Estimates for ideal, clean interfaces

Q: What does surrogate r²SCAN+rVV10 give for Pnma YAlO3(100) on P-6m2 InSe(0001)?
A: The ideal work of separation (W<sub>sep</sub>) is 0.33 J m⁻².

Task: estimate the surrogate r²SCAN+rVV10 result for ditantalum silicide (101) (CuAl2 type) with a titanium aluminide (101) overlayer (remark: this method has passed no lab check, and failed one on pairs that react).
Answer: separation work 3.71 J m⁻²